Q: What does ML-r2SCAN+rVV10 with HSE06 band edges give for the Pna2_1 BiInO3(010)/Pm-3m BaSnO3(110) heterointerface, lattice match 2?
A: The valence-band offset (film minus the substrate) is 0.94 eV.

Task: estimate the ML-r2SCAN, quasi-harmonic to first order result for Nb4SiC3 (P63/mmc).
Answer: r²SCAN orientation-averaged coefficient of linear thermal expansion at 300 K 6.4 ×10⁻⁶ K⁻¹

Q: What does ML-DFT-r2SCAN give for K4Be3O5 (C2/c, monoclinic) (remark: without LO-TO splitting)?
A: The maximum zone-center phonon frequency (no LO-TO splitting) is 1097 cm⁻¹.

Q: What does ML-DFT-r2SCAN give for amorphous Se-Nb-Ge-Sb (28 at.% Nb, 24 at.% Ge and 15 at.% Sb, balance Se) (remark: a learned potential made the glass)?
A: The low-frequency dielectric constant is 20.6.

Task: estimate the ML-r2SCAN+rVV10 result for amorphous Se-Ge-S-Sb (36 at.% Ge, 14 at.% S and 8 at.% Sb, balance Se) (remark: a learned potential made the glass).
Answer: density 4.44 g cm⁻³

Q: What does ML-DFT-r2SCAN give for SrLaScSnO6 (Pc)?
A: The static dielectric constant is 21.9.

Q: What does ML-r2SCAN, quasi-harmonic to first order give for Ce3Al6Ga6P3Rh4 (P-3m1, trigonal)?
A: The r²SCAN orientation-averaged coefficient of linear thermal expansion at 300 K is 10.7 ×10⁻⁶ K⁻¹.

Task: estimate the ML-r2SCAN+rVV10 result for the F-43m InAs(110)/Pnma SrCaSi(001) interface (remark: this method failed a lab check).
Answer: work of separation 1.25 J/m2